Surrogate-model predictions

At the estimated r2SCAN+rVV10 level, MoP(0001) deposited on rhombohedral Ga$_{2}$O$_{3}$(01-12) (remark: this method failed a lab check: work of separation) shows an ideal work of separation of 2.9 J/m².
At the estimated r2SCAN+rVV10 level, Fd-3m ZnAl2O4(110) on I-42d AgInS2(110) shows an ideal work of separation of 1.2 J/m².
According to estimated r2SCAN+rVV10, Ru$_{2}$Si(001) deposited on Co$_{2}$FeAl(111) has an ideal work of separation of 4.2 J/m².
At the estimated r2SCAN+rVV10 level, Pd$_{2}$Si(0001) (Fe2P structure) with an AgMg(110) overlayer (remark: this method has passed no lab check, and failed one on pairs that react) shows an ideal work of separation of 2.4 J/m².
At the estimated r2SCAN+rVV10 level, TiGe$_{2}$(010) deposited on SrMg$_{2}$As$_{2}$(10-11) (remark: this method failed a lab check: work of separation) shows an ideal work of separation of 0.8 J/m².
At the estimated r2SCAN+rVV10 level, MgCu$_{2}$(110) deposited on K$_{2}$Te(111) (remark: this method failed a lab check: work of separation) shows an ideal work of separation of 0.7 J/m².
According to estimated r2SCAN+rVV10, Nb$_{3}$Sn(110) deposited on Ti$_{5}$Si$_{3}$(10-10) has an ideal work of separation of 4.6 J/m².
At the estimated r2SCAN+rVV10 level, PtGe$_{2}$(110) deposited on RhSi(100) shows an ideal work of separation of 1.8 J/m².